Machine-learning estimates, not calculations

- P4/mmm MnAl(001) on Pm-3m TlBr(110): ML-r2SCAN+rVV10 (remark: this method failed a lab check: work of separation) work of separation 0.87 J/m²
- orthorhombic V<sub>3</sub>B<sub>4</sub>(112) grown on hexagonal Ti(10-10): ML-r2SCAN+rVV10 work of separation 4.89 J/m²
- cubic ScS(100) grown on rhombohedral Cs<sub>2</sub>O(0001): ML-r2SCAN+rVV10 (remark: this method failed a lab check: work of separation) work of separation 0.3 J/m²
- Pm-3m CoAl(110) on P63/mmc InGaO3(0001): ML-r2SCAN+rVV10 (remark: this method failed a lab check: work of separation) work of separation 2.19 J/m²
- tetragonal AgAlTe<sub>2</sub>(110) grown on orthorhombic BaZnOS(110): ML-r2SCAN+rVV10 work of separation 0.99 J/m²
- tetragonal Cu<sub>2</sub>ZnSiTe<sub>4</sub>(001) grown on tetragonal NaMgAs(101): ML-r2SCAN+rVV10 work of separation 0.62 J/m²
- hexagonal Nb<sub>2</sub>AlC(0001) grown on orthorhombic MoP<sub>2</sub>(010): ML-r2SCAN+rVV10 work of separation 3.55 J/m²
- TiO<sub>2</sub>(100) (P4<sub>2</sub>/mnm) grown on orthorhombic PdS<sub>2</sub>(001): ML-r2SCAN+rVV10 work of separation 0.26 J/m²